About these data: all values are estimated by a machine-learned model of the named method and are neither calculated nor measured. Some random noise has been added.

The ML-predicted HSE06 functional places the pair binding energy (positive means attraction) for neutral pair from neutral constituents for the Nᵢ–V_As center in gallium arsenide (GaAs) at 4.1 eV.
The ML-predicted HSE06 value of the binding energy (positive if they attract) (between neutral defects) for Sc on Si's site next to interstitial Ti in 4H-SiC (P63mc) is about 3.1 eV.
Result for a missing F atom next to Ca-site Sn in cubic calcium fluoride, ML-predicted HSE06 level, pair binding energy (neutral pair from neutral constituents, > 0 is attractive): about 0.4 eV.
Result for Be_B-Liᵢ in h-boron nitride, ML-predicted HSE06 level, binding energy for neutral pair from neutral constituents (positive means attraction): 5.03 eV.
Note on an O interstitial defect complexed with Br replacing As in CuAu-I ordered In$_{0.5}$Ga$_{0.5}$As (ordered alloy): E_bind (neutral defects, isolated defects minus complex) with ML-predicted HSE06 is 1.3 eV.
For a substitutional nitrogen impurity at the sulfur site next to a substitutional sodium impurity at the molybdenum site in 2H-MoS₂ (P6₃/mmc), the binding energy Eb for neutral pair from neutral constituents (energy released on pairing) expected from ML-predicted HSE06 is 0.84 eV.
The ML-predicted HSE06 prediction for the binding energy (drop in energy from two distant neutral defects to one neutral pair) of the nearest-neighbour pair of one tungsten atom adsorbed on the sheet and the cadmium-on-W substitution in ML WS2 is about 6.2 eV.
